To the reader: each result here is what a machine-learned model estimates the named functional would give, not a calculation or measurement. Some random noise has been added.

The binding energy obtained with ML-estimated HSE for the nearest-neighbour configuration of an adsorbed zirconium atom and gold substituting for Mo in single-layer MoS2 (remark: all defects neutral) is 5.3 eV.
Checked the ML-estimated HSE E<sub>bind</sub> (neutral defects, positive if bound) for the (Ba<sub>Ti</sub>–Al<sub>i</sub>) defect complex in rutile titanium(IV) oxide and got 4.8 eV.
For the complex binding energy (energy released on pairing) for neutral defects of silicon at the oxygen position adjacent to rhenium at the titanium position in antiferrodistortive strontium titanium oxide, ML-estimated HSE yields about 0.3 eV.
ML-estimated HSE puts the binding energy E_b (neutral defects, positive if bound) for a hydrogen interstitial defect adjacent to a sodium interstitial defect in zinc-blende gallium arsenide at 0.99 eV.
We report the ML-estimated HSE binding energy (positive if they attract) (between neutral defects) for a Cu monovacancy complexed with Ca on the Cu site (V_{Cu}–Ca_{Cu}) in Cu2O (#224) as 3.40 eV.
ML-estimated HSE | the V_{In}–Fe_{i} pair in InGaZnO4 (P2/m, No. 10, chemically ordered alloy) | association energy (energy cost of separating the pair) for neutral pair from neutral constituents | about 7.39 eV
For a system consisting of a pair of adjacent defects in single-layer MoTe2 comprising an extra carbon atom on the monolayer and tungsten occupying one Te site, the ML-estimated HSE binding energy (cost of moving the two defects far apart, all species neutral) is about 1.67 eV.
The ML-estimated HSE data give the pair binding energy for neutral pair from neutral constituents (> 0 is attractive) for the W–Cl complex (W<sub>i</sub>–Cl<sub>i</sub>) in θ-aluminum oxide (C2/m, monoclinic) as about 4.9 eV.
With exchange and correlation described by ML-estimated HSE, the association energy (isolated defects minus complex) for neutral pair from neutral constituents for a complex of substitutional barium on the molybdenum site and a native sulfur interstitial in 2H-molybdenum disulfide is 1.18 eV.
For a system consisting of a phosphorus-for-oxygen substitution next to a scandium-for-tin substitution in α-stannous oxide, the ML-estimated HSE pairing energy (neutral pair from neutral constituents, positive if bound) is -0.20 eV.
The ML-estimated HSE value of the Eb (energy released on pairing) for neutral defects for the Ge_La-V_La associate in hexagonal La2O3 is 4.13 eV.
Note on the F interstitial paired with vanadium substituting for La in hexagonal La₂O₃: binding energy (positive if they attract) (between neutral defects) with ML-estimated HSE is 4.5 eV.
